Estimated by a model fitted to DFT

surrogate HSE06 predicts that Nb migration by the interstitial mechanism in SiC (space group F-43m) (3C, charge 0) has a migration barrier of 1.95 eV.